Estimates, from a fitted model

Columns: ML-estimated band gap energy [electronvolts]; ML-estimated thermal conductivity [W/mK]; ML-estimated bulk modulus B [GPa]; ML-estimated formation enthalpy [eV atom⁻¹]
Sr9Sc3Ta3Co2O24, 2.67 2.19 153 -3.22
K0.85Na0.15SnAs, 0.71 1.35 29.1 -0.45
Cr1.84Sn0.16SiS4, 1.44 1.49 53 -0.83
VZrN3, 1.49 8.3 157 -1.21
Zr0.98Ba0.02O2, 5.44 6.3 173 -3.82
Na0.95InAg0.05Te2O6, 3.90 1.48 48.5 -1.48
monoclinic Yb1.99Dy0.01O3 (No. 12), 5.10 4.84 152 -3.77
Ca(YS2)2, 2.97 2.43 69 -2.40
Pr2BiAgS5, 1.44 0.70 64 -1.41
Te6RhO3, 1.10 1.67 40.5 -0.54
Tl4PbS2.3Se0.7, 0.70 0.446 24.6 -0.38
MgTe0.9Mo0.1O4, 3.76 11.0 159 -1.93
Se1.5S1.5N2O14, 3.91 1.78 15.4 -0.65
HfS1.84Te0.16, 1.20 3.71 38.7 -1.70
LiYbCe2O5, 3.30 2.45 120 -3.51
K0.8Rb0.2CaCO3F, 6.78 1.87 54 -2.65